Learned estimates of DFT results for materials that may not exist:

Q: What does ML-r²SCAN give for Fe3ReIrPt3W2 in I-4m2?
A: The transport spin polarisation is -8 %.